A fitted model's guesses for real and hypothetical materials (not first-principles results).

ML-DFT-r2SCAN run on Sn2MgHfRh4 in R-3m finished: stiffness coefficient c13 = 119 GPa
ML-DFT-r2SCAN run on HfSiMo5Se8S2 in P2/c finished: largest phonon band gap = 44 cm-1